ML-r²SCAN gives the Cr–Al antisite pair in AlCr3 [Pm-3n] (charge: 0) a formation energy of a close antisite pair of 1.22 eV.

ML-r²SCAN gives BaB2H8 [P42/m] a hole effective mass of 2.12 m₀.

ML-HSE06 with spin–orbit coupling predicts that a Hg0.375Cd0.625Te/MgTe heterostructure, strained to CdTe (110) (remark: this method failed a lab check) has a valence band step from MgTe to Hg0.375Cd0.625Te of 0.87 eV.

ML-r²SCAN+rVV10 gives the (111) facet of Mn2SrS4 [Fdd2] an IP of 4.96 eV.

ML-r²SCAN+rVV10 with HSE06 band edges gives LaSF(001) grown on MgB7(011) a valence band step from MgB7 to LaSF of -1.60 eV.

ML-r²SCAN+rVV10 gives amorphous Co51Ta32Ge17 oxide (remark: a learned potential made the glass) a formation energy of -2.31 eV/atom.

ML-r²SCAN predicts that largely disordered Ni3Sc on amorphous ZrO2 with 2 O/nm² between them (remark: a learned potential made the glass) has an unrelaxed Wad of 4.12 J/m².

ML-r²SCAN predicts that the (010) surface of GdC6N9 [Cmcm] has an IP of 7.13 eV.

ML-r²SCAN+rVV10 gives Li7CuH20C28Cl4 [C2/m] a hole effective mass of 1.92 m₀.

ML-HSE gives the (1-10) facet of Fe2KRbSi2O8 [P1] (from the bulk band edges) an IP of 7.10 eV.

ML-r²SCAN predicts that amorphous (GeO2)0.9(HfO2)0.1 (remark: a learned potential made the glass) has a static relative permittivity of 6.59.

ML-r²SCAN+rVV10 gives Hf2Mg3 [I4/mmm] an estimated VBM–CBM gap of 0.00 eV.

ML-r²SCAN+rVV10 with HSE06 band edges gives the point defect F_O in C6H12O2 [P-1] (remark: further charges may be stable) a trap level Et − Ev (+1/0) of 2.59 eV.

ML-r²SCAN predicts that the interface between Ga3Al and Al2O3 (remark: a learned potential made the glass) has an unrelaxed Wad of 1.13 J/m².

ML-r²SCAN predicts that V6NiSb6Ir4 [C222] has an estimated VBM–CBM gap of 0.18 eV.

ML-r²SCAN with HSE06 band edges gives the point defect Cr_Mg in ordered MgSe0.5S0.5 [P3m1] (remark: further charges may be stable) a trap level Et − Ev (+1/0) of 1.40 eV.

ML-r²SCAN predicts that NbCuLi2Te2S2 [Cmm2] (temperature: 300) has a direction-averaged phonon thermal conductivity of the isotopically pure crystal at 300 K from the Boltzmann transport equation with r2SCAN of 3.7 W/(m K).

ML-r²SCAN gives the (110) facet of CaMg4O5 [I4/m] a surface energy of 1.19 J/m².

an ML model of a dielectric-dependent hybrid with spin–orbit coupling predicts that a SrZr0.75Ge0.25O3/La0.5Y0.5ScO3 heterostructure, strained to Sr0.5Pb0.5TiO3 (001) (remark: this method failed a lab check) has a valence band step from La0.5Y0.5ScO3 to SrZr0.75Ge0.25O3 of -0.54 eV.

ML-r²SCAN with HSE06's shift predicts that amorphous Hf61Si23Mg16 oxide (remark: a learned potential made the glass; this method failed a lab check) has an estimated Tauc gap energy ET of 5.76 eV.

ML-r²SCAN+U+rVV10 gives WCoSrBaO6 [R3m] an average hole effective mass of 4.9 m₀.

ML-r²SCAN gives amorphous Ti20W20Si34B26 (at.%) (remark: a learned potential made the glass; the modulus is about 15% above a fully relaxed glass's) an elastic modulus (E) of 203 GPa.

ML-r²SCAN gives Zr7Hf7Ra2Ba2O32 [P-1] a static dielectric constant of 20.9.

ML-r²SCAN and r²SCAN+rVV10 predicts that DyNaO2 [R-3m] has a static dielectric constant of 13.5.

ML-HSE gives PrNa2SbSe4 [P-3m1] (remark: 4f levels left out) an estimated VBM–CBM gap of 1.74 eV.

ML-r²SCAN predicts that the (13-1) facet of CuInNd4Se2 [Cm] has a vacuum work function of 3.19 eV.

ML-r²SCAN gives ScAg deposited on InAlAs2(001) an interfacial energy γ of -0.77 J/m².

ML-r²SCAN gives AlTeF [Pbca] a direction-averaged phonon thermal conductivity of the isotopically pure crystal at 300 K from the Boltzmann transport equation with r2SCAN of 2.93 W/(m K).

ML-r²SCAN+rVV10 gives P-3m1 SnS2(0001) on P63/mmc Ta2AlC(0001), fit 2 (remark: this method failed a lab check) a work of separation of 3.72 J/m².

ML-r²SCAN gives CoBaOS [P-4] a heat of formation of -1.80 eV/atom.

ML-r²SCAN and r²SCAN+rVV10 predicts that PtMn3S8 [R-3m] has a static dielectric constant of 17.2.

ML-r²SCAN gives pyrochlore Zr2La2O7 a static dielectric constant of 31.3.